Predictions of a model fitted to DFT.

Q: What does ML-HSE06 give for La-site Mg (Mg_{La}) in La6MoO12 (space group No. 148) (remark: further charges may be stable)?
A: The transition level above valence band (+1/0) is 1.15 eV.

Task: estimate the ML-r2SCAN with HSE06 band edges result for the YB12/Ge (001) interface (remark: this method failed a lab check).
Answer: electron barrier 0.49 eV

Task: estimate the ML-r2SCAN+rVV10 result for amorphous In42Ga35Sn23 oxide (remark: a learned potential made the glass).
Answer: formation energy -1.85 eV/atom

Task: estimate the ML-r2SCAN+U result for TaLa4O12 (space group No. 15).
Answer: hole mass 5.6 m_e

Q: What does ML-r2SCAN+rVV10 with HSE06 band edges give for the Y2O3 (110)–Au (111) interface?
A: The electron barrier is 3.31 eV.

Task: estimate the ML-r²SCAN result for a-Mg5Fe4Lu (remark: a learned potential made the glass).
Answer: density 4.66 g/cm³

Task: estimate the ML-HSE06 with spin–orbit coupling result for In0.4375Ga0.5625As/In0.125Al0.1875Ga0.6875As0.8125P0.1875 on In0.25Al0.75As(001) (remark: this method failed a lab check).
Answer: electron barrier from the first layer into the second 0.43 eV

Q: What does ML-HSE06 give for the C12H12O3S (001) surface (space group No. 2) (from the bulk band edges)?
A: The ionization potential is 5.90 eV.

Task: estimate the ML-HSE06 result for MgTi17Mn7Se34 (space group No. 12).
Answer: estimated band gap 0.38 eV

Task: estimate the ML-r2SCANh result for LiScSi2O6 (space group P21/c) (remark: without LO-TO splitting).
Answer: top optical phonon 1114 cm⁻¹

Task: estimate the ML-r²SCAN result for Na4Ca4Zr2H6O7 (space group No. 81).
Answer: mean linear thermal expansion at 300 K 16.8 ppm/K

Task: estimate the ML model of a dielectric-dependent hybrid with spin–orbit coupling result for the La0.5Bi0.5GaO3–CaZrO3 heterointerface, coherently strained to (001)-oriented Sr0.5Pb0.5Hf0.5Sn0.5O3 (remark: this method failed a lab check).
Answer: hole barrier from the first layer into the second 0.95 eV